Surrogate-model predictions

Q: What does ML-r2SCAN+rVV10 give for a Li (100)/BaGeF<sub>6</sub> (10-10) junction (remark: this method failed a lab check: work of separation)?
A: The work of separation is 0.86 J/m².

Task: estimate the ML-r2SCAN+rVV10 result for a FePt (001)/Zr<sub>5</sub>Ge<sub>3</sub> (10-10) junction.
Answer: work of separation 4.54 J/m²

Q: What does ML-r2SCAN+rVV10 give for a SrHCl (001)/AgLaOS (001) junction?
A: The work of separation is 0.51 J/m².

Task: estimate the ML-r2SCAN+rVV10 result for a TaN (11-20) (P-6m2)/Li (110) junction.
Answer: work of separation 2.55 J/m²

Q: What does ML-r2SCAN+rVV10 give for I4/mmm Pt2Si(112) on P6/mmm NbAu2(10-11)?
A: The work of separation is 3.14 J/m².

Task: estimate the ML-r2SCAN+rVV10 result for P-6m2 ZrTe(10-11) on R-3m CdCN2(01-12) (remark: this method failed a lab check: work of separation).
Answer: work of separation 1.65 J/m²

Q: What does ML-r2SCAN+rVV10 give for a FeSe<sub>2</sub> (001)/Si<sub>2</sub>N<sub>2</sub>O (100) junction?
A: The work of separation is 2.15 J/m².

Task: estimate the ML-r2SCAN+rVV10 result for a Sn (110)/NiAs (10-10) junction.
Answer: work of separation 1.38 J/m²

Q: What does ML-r2SCAN+rVV10 give for a FePt (100)/MnAs (10-10) junction?
A: The work of separation is 3.08 J/m².

Task: estimate the ML-r2SCAN+rVV10 result for a TiSi (210)/Mg (10-10) junction.
Answer: work of separation 1.88 J/m²

Q: What does ML-r2SCAN+rVV10 give for a LaRh<sub>2</sub> (100)/Pt (111) junction?
A: The work of separation is 3.75 J/m².

Q: What does ML-r2SCAN+rVV10 give for a V<sub>3</sub>B<sub>2</sub> (100)/InSb (100) junction (remark: this method failed a lab check: work of separation)?
A: The work of separation is 2.54 J/m².

Task: estimate the ML-r2SCAN+rVV10 result for a V<sub>2</sub>AlC (0001)/TiSi<sub>2</sub> (111) (Fddd) junction.
Answer: work of separation 4.03 J/m²

Task: estimate the ML-r2SCAN+rVV10 result for a Nb<sub>5</sub>Te<sub>4</sub> (100)/cubic CdSe (110) junction (remark: this method failed a lab check: work of separation).
Answer: work of separation 0.23 J/m²

Task: estimate the ML-r2SCAN+rVV10 result for P4/mmm FePd(001) on Fm-3m NbN(100).
Answer: work of separation 3.86 J/m²

Task: estimate the ML-r2SCAN+rVV10 result for Pmmn Cu3Al(021) on P6/mmm ThNi2(10-11).
Answer: work of separation 2.88 J/m²

Task: estimate the ML-r2SCAN+rVV10 result for a Ti<sub>2</sub>O<sub>3</sub> (01-12)/Cr<sub>2</sub>O<sub>3</sub> (01-12) junction (remark: this method failed a lab check: work of separation).
Answer: work of separation 3.55 J/m²

Task: estimate the ML-r2SCAN+rVV10 result for a CoAl (110)/Cs<sub>2</sub>Se<sub>3</sub> (110) junction (remark: this method failed a lab check: work of separation).
Answer: work of separation 0.99 J/m²

Q: What does ML-r2SCAN+rVV10 give for an Ir<sub>4</sub>Si<sub>5</sub> (10-1)/tetragonal HfO<sub>2</sub> (101) junction (remark: this method failed a lab check: work of separation)?
A: The work of separation is 1.43 J/m².

Task: estimate the ML-r2SCAN+rVV10 result for a CoPt (001)/KLaTe<sub>2</sub> (01-12) junction (remark: this method failed a lab check: work of separation).
Answer: work of separation 1.58 J/m²

Task: estimate the ML-r2SCAN+rVV10 result for Fm-3m Cs2SnCl6(100) on F-43m GaN(100).
Answer: work of separation 0.41 J/m²

Q: What does ML-r2SCAN+rVV10 give for Pbcn W2C(101) on C2/m NbAs2(001)?
A: The work of separation is 3.96 J/m².

Q: What does ML-r2SCAN+rVV10 give for P4/nmm LaCuOSe(100) on P-421m BaTe3(101)?
A: The work of separation is 0.85 J/m².

Task: estimate the ML-r2SCAN+rVV10 result for an Al (110)/AlF<sub>3</sub> (11-20) junction (remark: this method failed a lab check: work of separation).
Answer: work of separation 0.43 J/m²

Q: What does ML-r2SCAN+rVV10 give for Fm-3m Ar(111) on R-3m RbTbSe2(0001)?
A: The work of separation is 0.08 J/m².

Task: estimate the ML-r2SCAN+rVV10 result for a Mg<sub>2</sub>Sn (110)/GaAs (110) junction.
Answer: work of separation 0.76 J/m²

Task: estimate the ML-r2SCAN+rVV10 result for Ru(0001) on B2O3(01−11) (trigonal boria structure) (remark: this method failed a lab check: a work of adhesion's change between two substrates).
Answer: work of separation 0.55 J/m²

Q: What does ML-r2SCAN+rVV10 give for a MgAu (111)/HfS<sub>2</sub> (0001) junction (remark: this method failed a lab check: work of separation)?
A: The work of separation is 0.86 J/m².

Task: estimate the ML-r2SCAN+rVV10 result for an YPt<sub>2</sub> (111)/HoHg (111) junction.
Answer: work of separation 3.73 J/m²

Q: What does ML-r2SCAN+rVV10 give for a MnBi (10-10)/β-W (100) junction?
A: The work of separation is 2.9 J/m².

Q: What does ML-r2SCAN+rVV10 give for P3121 IrGe4(0001) on Pm-3n V3Sn(111)?
A: The work of separation is 3.83 J/m².

Q: What does ML-r2SCAN+rVV10 give for a CoPt (001)/MgS (100) junction (remark: this method failed a lab check: work of separation)?
A: The work of separation is 1.74 J/m².